Compound, Space group, System, Theory, IP [eV]
ScAsSe2S2, P-1, "(011) surface, from the bulk band edges", ML-HSE06, 6.69
La4Te3Se3O24, P-4m2, "(112) surface, from the bulk band edges", ML-r2SCAN, 7.25
LiZn2PSe, R3m, "(11-20) surface plane, from the bulk band edges", ML-HSE06, 5.24
silicon nitride, R-3m, "(01-15) surface plane, from the bulk band edges", ML-HSE06, 6.83
Ba2ScTaO6, R-3, "(0001) surface, from the bulk band edges", ML-r2SCAN, 3.70
CaCeF5, C2/c, "(11-2) surface, from the bulk band edges", ML-r2SCAN+U, 5.07
AgAlSeS, Cc, "(010) surface plane, from the bulk band edges", ML-HSE06, 6.58
TlH2PO2, Pnma, "(001) surface plane, from the bulk band edges", ML-r2SCAN, 5.96
Fr3Ta2Br9, I4122, "(111) surface plane, from the bulk band edges", ML-r2SCAN+U+rVV10, 4.44
LiPdGaO4, Imma, "(011) surface, from the bulk band edges", ML-r2SCAN, 5.53
magnesium fluoride, Fm-3m, "(110) surface plane, from the bulk band edges", ML-HSE06, 9.77
Zn4OSe3, P-43m, "(100) surface plane, from the bulk band edges", ML-r2SCAN, 5.48
Ca2BiVO6, Cmc21, "(010) surface plane, from the bulk band edges", ML-r2SCAN, 6.91
spinel sodium tungstate, -, "(100) surface plane, from the bulk band edges", ML-HSE06, 7.79
AcAgSeS, R-3m, "(10-14) surface, from the bulk band edges", ML-r2SCAN+rVV10, 5.06
CeBN2, P-1, "(1-10) surface plane, from the bulk band edges", ML-r2SCAN, 2.86